Machine-learning estimates, not calculations

When the (Ga_Si–H_i) defect complex in alpha-quartz SiO2 (#154) is calculated with ML-predicted HSE06 (remark: shallow levels aren't counted), the (+/0) defect level above the top of the valence band is 0.23 eV.
We ran ML-HSE06 on the (La_Hf–N_i) defect complex in monoclinic HfO2 (#14) (remark: shallow levels aren't counted) and found that its (-/2-) defect level above the top of the valence band is 2.87 eV.
When the (C_Hf–Te_O) defect complex in HfSiO4 (#141) is calculated with ML-HSE06 (remark: shallow levels aren't counted), the (2+/0) defect level above the top of the valence band is 2.12 eV.
We ran ML-estimated HSE06 on I on O's site next to interstitial O in β-Ga2O3 (C2/m) (remark: shallow levels aren't counted) and found that its (2+/+) defect level above the top of the valence band is 1.03 eV.